glassy Y0.47Hf0.34Ti0.13Ga0.06O1.735 by ML-r²SCAN+rVV10 (remark: a learned potential made the glass) → modulus of elasticity in tension 126 GPa
CaMn2Cd2NiO8 (C2/c), at 300 K by ML-r²SCAN+U → lattice contribution to thermal conductivity in the isotopically pure limit 6.0 W/m·K
two-layer Nb2ZrSe7 by ML-r²SCAN+rVV10 (remark: this method failed a lab check) → separation energy per unit area 0.334 J/m²
TaAlO4 (No. 12) by ML-r²SCAN → mh* 3.9 m0
glassy In0.56Al0.25Ga0.19O1.5 by ML-r²SCAN+rVV10 (remark: a learned potential made the glass) → formation energy -2.17 eV per atom
Ca2SrP6H12O12 (No. 15) by ML-r²SCAN and r²SCAN+rVV10 → clamped-ion dielectric permittivity ε(∞) 2.53
LaSc0.5Lu0.5O3/PbZr0.75Sn0.25O3 on NdScO3(001) by an ML model of a dielectric-dependent hybrid + spin-orbit coupling (remark: this method failed a lab check) → band offset CBM(PbZr0.75Sn0.25O3) − CBM(LaSc0.5Lu0.5O3) -2.77 eV
LuScO3 (No. 62) by ML-HSE → static relative permittivity 28.6
Dy2MgPt2 (Immm) by ML-r²SCAN → intrinsic resistivity at 300 K 27.0 uOhm cm
Sn3Rb2GeTe5 (No. 14), (11-2) surface by ML-r²SCAN+rVV10 → surface energy per unit area 0.28 J/m²
AuIr2Y7O16 (No. 26) by ML-r²SCAN → shear modulus μ 63 GPa
Cr2ZnPt2NiZr3 (No. 81) by ML-r²SCAN → free-carrier plasma frequency 2.13 eV
Sr2Ti13In2P2O32 (Pc) by ML-HSE → estimated band gap 2.16 eV
Ti3Pd5/AlGaSb2(001) interface by ML-r²SCAN with HSE06 band edges (remark: this method failed a lab check) → n-type Schottky barrier height 0.50 eV
InxGa1−xAs (x = 0.5625)/AlAs heterojunction (substrate: InP(001)) by ML-HSE06 + spin-orbit coupling (remark: this method failed a lab check) → band offset VBM(In0.5625Ga0.4375As) − VBM(AlAs) 0.41 eV
a-Lu0.6P0.4O1.9 deposited on GaN by ML-r²SCAN with hybrid band edges (remark: a learned potential made the glass; this method failed a lab check) → CBO (Lu0.6P0.4O1.9 minus GaN) 3.14 eV
Zn3Ni/a-SiO2 interface by ML-r²SCAN (remark: a learned potential made the glass; this method failed a lab check) → effective work function 3.94 eV
a-SiO2/a-HfO2 heterostructure with a ternary oxide interlayer of 50 cation% Ca and 50 cation% Ti by ML-r²SCAN (remark: a learned potential made the glass; this method failed a lab check; the HfO2 is largely crystalline) → Vth shift -0.442 V
Ta(110)/ML ZrSe3 by ML-r²SCAN+rVV10 → ideal work of separation (unrelaxed) 4.53 J/m²
two-layer MnCoTe4 by ML-r²SCAN+rVV10 (remark: this method failed a lab check) → separation energy per unit area 0.512 J/m²
TiNa3Cl7 (No. 160) by ML-r²SCAN → estimated band gap 2.36 eV
SnPdNiHf (No. 216) by ML-r²SCAN → shear modulus μ 36.9 GPa
RuFeSr2O6 (No. 39), (010) surface, from the bulk band edges by ML-r²SCAN → E_vac − E_VBM 5.65 eV
CaTiO3/SrGeO3 on Ba0.5Pb0.5TiO3(001) by an ML model of a dielectric-dependent hybrid + spin-orbit coupling (remark: this method failed a lab check) → band offset CBM(SrGeO3) − CBM(CaTiO3) -1.65 eV
Ga13K13Te20Br6 (No. 161) by ML-r²SCAN+rVV10 → shear modulus μ 10.1 GPa
HfLu4O8 (No. 36), oxygen interstitial migration, ion charge: 1, path: the easiest by ML-r²SCAN on a learned potential's paths → migration barrier Em 0.96 eV
ReZn2O4 (No. 148), zinc monovacancy by ML-HSE (remark: further charges may be stable) → (0/-) level relative to the valence band maximum 0.64 eV
Ba2BN2Cl (P3m1) by ML-r²SCAN → static relative permittivity 9.4
interface between Ir(001) and Si-terminated W5Si3(110) (W5Si3 structure) by ML-r²SCAN+rVV10 (remark: this method failed a lab check) → interface separation energy 5.02 J/m²
Li3Ca2Sb2 (Pbcm), (111) surface, from the bulk band edges by ML-r²SCAN → E_vac − E_VBM 2.81 eV
Sn3AuY3 (No. 12) by ML-r²SCAN → bulk modulus B 77 GPa
TiZr2Ge2 (P4/mbm), (211) surface by ML-RPBE → adsorption energy of atomic oxygen at the GGA-RPBE level -2.96 eV